Compound, Space group, System, Method, Remark, Result
monoclinic KTlSe3, P21/c, -, ML-r²SCAN+rVV10, -, "isotopically pure average lattice thermal conductivity at 300 K (r2SCAN, BTE) 0.35 W/m-K"
triclinic BaAu2SnSeTe3, P1, 300 K, ML-r²SCAN+rVV10, -, phonon thermal conductivity of the isotopically pure crystal 0.48 W/m-K
ZrRh3(100)/ZnSe(100) stack, -, -, ML-r²SCAN+rVV10, this method failed a lab check, interfacial work of separation 2.65 J/m^2
tetragonal Ti2RhPt5, P4, (100) slab, ML-r²SCAN, -, surface energy σ 2.38 J/m^2
triclinic C14H14FNO2, P-1, -, ML-r²SCAN+rVV10, -, hole effective mass m_h* 10.5 m₀
colquiriite-type LiCaCoF6, -, -, ML-r²SCAN, -, bulk modulus 73 GPa
NiTl on amorphous HfO2, -, -, ML-r²SCAN, a learned potential made the glass; this method failed a lab check, effective work function 3.94 eV
In0.5625Ga0.4375As/AlAs0.3125Sb0.6875 on Al0.1875Ga0.8125Sb(001), -, -, ML-HSE06 with spin–orbit coupling, this method failed a lab check, valence band lineup (In0.5625Ga0.4375As measured from AlAs0.3125Sb0.6875) 0.08 eV
rhombohedral W3Ni7B2, R-3m, -, ML-r²SCAN, -, Drude plasma energy ħΩ_p 3.19 eV
NaPd2PtO6, Cmmm, (201) surface, ML-r²SCAN, -, E_vac − E_F 5.75 eV
monoclinic LiHgAl3Si3O12, C2, -, ML-r²SCAN, -, formation enthalpy -2.79 eV per atom
hexagonal AlV2N3, P63/mmc, -, ML-r²SCAN, -, modulus of rigidity 238 GPa
CuAu(101)/MgWO4(010), -, -, ML-r²SCAN+rVV10 with HSE06 band edges, -, Φ_Bn 1.23 eV
orthorhombic sodium bismuth sulfide, Ccc2, 300 K, ML-r²SCAN, -, phonon thermal conductivity of the isotopically pure crystal 1.29 W/m-K
orthorhombic W2O3(PO4)2, Pnma, "Sb atom occupying a W lattice site, at the allowed chemical potentials that minimize its formation energy", ML-r²SCAN with HSE06 band edges, further charges may be stable, midgap formation energy 2.00 eV
"a-PbO-HfO2 (45 mol% HfO2, balance PbO)", -, -, ML-r²SCAN, a learned potential made the glass, ε_s 21.2